formula; space group; case; method; remark; result
interface of Al0.875Ga0.125As0.3125Sb0.6875 with Al0.75In0.25As on In0.25Ga0.75As(001); -; -; ML-HSE06 + SOC; this method failed a lab check; hole barrier from the first layer into the second 0.8 eV
Li4ON2; P4/mmm; interstitial N; ML-r2SCAN with HSE06 band edges; further charges may be stable; transition level above valence band (0/-1) 2.0 eV
Ti7GeO16; #71; -; ML-r²SCAN; -; mean linear thermal expansion at 300 K 8 ppm/K
copper; #225; Te in dilute solid solution; ML-r²SCAN; -; heat of solution from its element 1.3 eV
MgLa2WO7; P21/c; (100) surface; ML-r²SCAN; -; ionization energy 5.6 eV
Ge2Se3; C2; -; ML-r2SCAN+rVV10; -; energy of formation -0.2 eV/atom
interface of La0.5Bi0.5Ga0.5Y0.5O3 with PbGe0.75Ti0.25O3 on CaZrO3(001); -; -; an ML model of a dielectric-dependent hybrid + SOC; this method failed a lab check; electron barrier from the first layer into the second -1.2 eV
Cs2NaCoPd3Te6; #166; -; ML-r2SCAN+rVV10; -; shear modulus 15 GPa
Er6HgC2S6; R-3m; (10-17) surface, from the bulk band edges; ML-HSE06; 4f levels left out; ionization energy 5.0 eV
amorphous Te-Hf-Pb-Si-O (cation ratio Te:Hf:Pb:Si = 57:20:14:9); -; -; ML-r2SCAN with HSE06's shift; "a learned potential made the glass; this method failed a lab check"; estimated Tauc gap 3.7 eV
Cu16NbSi15O48; P-4; -; ML-r²SCAN; -; bulk modulus 80 GPa
titanium trialuminide deposited on AlGaSb2(110); -; -; ML-r²SCAN; -; interface energy 1.2 J/m²
Ta4Mn8V3SiMo; #10; -; ML-r²SCAN; -; shear modulus 119 GPa
TiS on diamond(001); -; -; ML-r²SCAN; -; interface energy 3.9 J/m²
BaMnOsB2; I-4m2; (116) surface; ML-r²SCAN; -; work function 2.9 eV
ordered YGa3.5In0.5 (110) surface; #99; -; an ML model of the study of adsorption in HSE06+D4 (starting from r2SCAN's structures); -; adsorption energy of H by HSE06+D4 -0.2 eV
HgZn2O3; #9; temp. 300 K; ML-r2SCAN+rVV10; -; isotopically pure lattice thermal conductivity 2.1 W/(m K)
CrRuO3; #14; -; ML-r²SCAN; -; hole mass 4 m_e
ML palladium diselenide/niobium nitride (100) interface; -; -; ML-r2SCAN+rVV10 with HSE06 band edges; this method failed a lab check; electron barrier 0.9 eV
copper scandium oxide (11-22) (P6_3/mmc)/cesium lead bromide (100) (Pm-3m) heterojunction; -; -; ML-r2SCAN+rVV10 with HSE06 band edges; -; valence offset (film less substrate) -0.7 eV
silver selenite; #14; -; ML-r²SCAN; without LO-TO splitting; top optical phonon 744 cm-1
Li2InGaS4; #82; indium vacancy; ML-r2SCAN+rVV10 with HSE06 band edges; further charges may be stable; transition level above valence band (0/-1) 1.7 eV
Hf2Au deposited on SiGe(110); -; -; ML-r2SCAN with HSE06 band edges; this method failed a lab check; electron barrier 0.5 eV
InAs/Al0.875Ga0.125Sb on InP(001); -; -; ML-HSE06 + SOC; this method failed a lab check; electron barrier from the first layer into the second 1.0 eV
In3Hg3As6Rh16; #59; Rh–As exchange defect, charge: 0; ML-r²SCAN; -; energy to exchange two nearby atoms 2.1 eV
amorphous Hf-Nb-Si-O (cation ratio Hf:Nb:Si = 74:21:5); -; -; ML-r2SCAN+rVV10; a learned potential made the glass; formation energy -3.5 eV/atom
amorphous iron-cobalt-boron (70 at.% Fe, 7 at.% Co and 23 at.% B); -; -; ML-r²SCAN; a learned potential made the glass; formation energy 0.0 eV/atom
Th2PtSi3; #191; neutral platinum vacancy, in the platinum-rich limit; ML-r²SCAN; -; defect formation energy 3.0 eV
K10AgTe4BrCl4; I4/mmm; -; ML-r2SCAN+rVV10; -; mean electron mass 0.7 m_e
zirconium dodecaboride (100) (Fm-3m)/GeAsSe(001) (Pnna), lattice match 2; -; -; ML-r2SCAN+rVV10; this method failed a lab check; work of separation 0.9 J/m²
Na2AcMoBrO6; #12; -; ML-r2SCAN+U+rVV10; -; estimated band gap 2.5 eV
IGZO(11-20) (R3m)/strontium disulfide (100) (I4/mcm); -; -; ML-r2SCAN+rVV10; this method failed a lab check; work of separation 1.1 J/m²